{"formula": "Fe11Ge5", "sg": "P4/mmm", "case": "(102) surface", "xc": "ML-RPBE", "H adsorption energy (RPBE) [eV]": -0.67}
{"formula": "EuIrO3 (211) surface", "sg": "I4/mcm", "xc": "ML-RPBE", "H adsorption energy (RPBE) [eV]": -1.01}
{"formula": "KIr2Sb2 (101) surface", "sg": "P4/nmm", "xc": "ML-r2SCAN", "r2SCAN-calculated fluorine adsorption energy ΔE_F [eV]": -1.04}
{"formula": "Sm5Pt2Pb", "sg": "I4/mcm", "case": "(110) surface", "xc": "ML-RPBE", "H adsorption energy (RPBE) [eV]": -0.74}
{"formula": "Cs6K4Ni5Ge5O20", "sg": "Pca21", "case": "(141) surface", "xc": "an ML model of the study of adsorption in HSE06 (starting from r2SCAN+rVV10's structures)", "adsorption energy E_ads of HCOO calculated with the HSE06 hybrid functional [eV]": -1.20}
{"formula": "Sc2BiP (0001) surface", "sg": "R-3m", "xc": "an ML model of the study of adsorption in HSE06+D4 (starting from r2SCAN+rVV10's structures)", "energy of adsorption of sulfur from D4-corrected HSE06 [eV]": -1.96}
{"formula": "SrZn2O4 (011) surface", "sg": "Fmmm", "xc": "an ML model of the study of adsorption in HSE06 (starting from r2SCAN's structures)", "adsorption energy E_ads of OH calculated with the HSE06 hybrid functional [eV]": 1.36}
{"formula": "Zn2In2Te5 (100) surface", "sg": "C2", "xc": "an ML model of the study of adsorption in HSE06 (starting from r2SCAN+rVV10's structures)", "sulfur adsorption energy calculated with the HSE06 hybrid functional [eV]": 0.45}
{"formula": "CaSbAsO6 (0001) surface", "sg": "P-31c", "xc": "an ML model of the study of adsorption in HSE06+D4 (starting from r2SCAN's structures)", "energy of adsorption of hydrogen from D4-corrected HSE06 [eV]": 0.87}
{"formula": "Ge4Se3S", "sg": "Pmn21", "case": "(110) surface", "xc": "ML-r2SCAN", "r2SCAN-calculated fluorine adsorption energy ΔE_F [eV]": -0.08}
{"formula": "Ba5IrAg (11-2) surface", "sg": "C2/c", "xc": "ML-RPBE", "H adsorption energy (RPBE) [eV]": -0.50}
{"formula": "Li2Ca6Zn (010) surface", "sg": "Fmmm", "xc": "an ML model of the study of adsorption in HSE06 (starting from r2SCAN's structures)", "hydrogen adsorption energy calculated with the HSE06 hybrid functional [eV]": -0.77}
{"formula": "ZnAl4As4Se (11-20) surface", "sg": "R3m", "xc": "ML-r2SCAN", "r2SCAN-calculated sulfur adsorption energy ΔE_S [eV]": -0.37}
{"formula": "ZnCrO4", "sg": "Cmcm", "case": "(112) surface", "xc": "an ML model of the study of adsorption in HSE06+D4 (starting from r2SCAN's structures)", "HSE06-D4 adsorption energy of H2O [eV]": -0.90}
{"formula": "FeGa (210) surface", "sg": "Pm-3m", "xc": "an ML model of the study of adsorption in HSE06 (starting from r2SCAN's structures)", "hydrogen adsorption energy calculated with the HSE06 hybrid functional [eV]": -0.36}
{"formula": "InAl2TiO6 (100) surface", "sg": "Pnnm", "xc": "an ML model of the study of adsorption in HSE06 (starting from r2SCAN's structures)", "hydrogen adsorption energy calculated with the HSE06 hybrid functional [eV]": -0.56}